Surrogate-model predictions

| formula | theory | remark | work of separation [J/m²] |
|---|---|---|---|
| Bi(0001) on RuO2(100) (rutile structure) | ML-r²SCAN+rVV10 | this method has passed no lab check, and failed one on pairs that react | 0.8 |
| Ho2O2Se (0001) with a Nb3Sn (111) overlayer | ML-r²SCAN+rVV10 | this method failed a lab check: work of separation | 2.1 |
| Pt (110) with an YB2 (10-10) overlayer | ML-r²SCAN+rVV10 | - | 6.1 |
| RuAl (100) with a TiSi (001) overlayer | ML-r²SCAN+rVV10 | - | 5.5 |
| CoSi2 (111) with an Al (110) overlayer | ML-r²SCAN+rVV10 | - | 2.1 |
| RuSi (110) with a NbIr3 (110) overlayer | ML-r²SCAN+rVV10 | this method failed a lab check: work of separation | 5 |
| Pnma Sb2S3(100) on R-3m Ba3V2O8(01-12) | ML-r²SCAN+rVV10 | - | 0.5 |
| CuPN2 (110) with a Ta5Si3 (110) overlayer | ML-r²SCAN+rVV10 | this method failed a lab check: work of separation | 3.4 |
| TaN-terminated Ta2N (10−11)/Ce (001) interface | ML-r²SCAN+rVV10 | this method has passed no lab check, and failed one on pairs that react | 3.1 |
| Rb2Se3 (110) with an AgCuS (100) overlayer | ML-r²SCAN+rVV10 | - | 0.6 |
| Cu15Si4 (110) with a Co2AlSi2 (11-20) overlayer | ML-r²SCAN+rVV10 | - | 3.1 |
| Ti (10-11) with a Ru2Si (010) overlayer | ML-r²SCAN+rVV10 | - | 5.3 |
| ZrCoBi (100) with a ScPtSb (100) overlayer | ML-r²SCAN+rVV10 | - | 2.5 |
| B (01-12) with a Ba4As2O (001) overlayer | ML-r²SCAN+rVV10 | - | 1.8 |
| F-43m LiZnP(110) on Pm-3m SrTiO3(110) | ML-r²SCAN+rVV10 | - | 1.4 |
| cubic CdSe (110) with a Nd2O2Te (103) overlayer | ML-r²SCAN+rVV10 | - | 0.7 |
| CaO2H2 (0001) with a MgF2 (110) overlayer | ML-r²SCAN+rVV10 | - | 0.3 |
| Ca4Sb2O (001) with a SrO (100) overlayer | ML-r²SCAN+rVV10 | - | 0.6 |
| InGaO3 (10-12) with a Ni (100) overlayer | ML-r²SCAN+rVV10 | this method failed a lab check: work of separation | 2.4 |
| Ho2O2Se (0001) with a NiSb (0001) overlayer | ML-r²SCAN+rVV10 | this method failed a lab check: work of separation | 2.2 |
| P63/mmc Pm(0001) on Pnma PdSi(111) | ML-r²SCAN+rVV10 | - | 3.3 |
| β-silicon nitride-structured Si3N4 (10−10)/Cd (0001) interface | ML-r²SCAN+rVV10 | this method failed its lab check | 0.8 |
| YbHg (100) with a MgB2 (10-11) overlayer | ML-r²SCAN+rVV10 | - | 2 |
| P63/mmc Hf2S(0001) on P-3m1 CaMg2N2(0001) | ML-r²SCAN+rVV10 | this method failed a lab check: work of separation | 2.2 |
| ZnSe (111)A with a CdAs2 (100) overlayer | ML-r²SCAN+rVV10 | - | 0.6 |
| CsPbF3 (110) with a BaSe (100) overlayer | ML-r²SCAN+rVV10 | - | 0.4 |
| InAs (110) with a VB2 (10-12) overlayer | ML-r²SCAN+rVV10 | this method failed a lab check: work of separation | 2.3 |
| Ti2N (110) with a ZrB2 (10-11) overlayer | ML-r²SCAN+rVV10 | - | 4 |
| C2/m CoGe(001) on I-42m Cu2WS4(001) | ML-r²SCAN+rVV10 | this method failed a lab check: work of separation | 1.4 |
| P63/mmc Hf(0001) on P4/nmm LaSF(001) | ML-r²SCAN+rVV10 | this method failed a lab check: work of separation | 2.1 |
| Pnma BaCeO3(010) on I4/m Ba2CaWO6(110) | ML-r²SCAN+rVV10 | - | 2.3 |
| Fm-3m ZrN(100) on P-1 Nb2Se9(001) | ML-r²SCAN+rVV10 | this method failed a lab check: work of separation | 1.2 |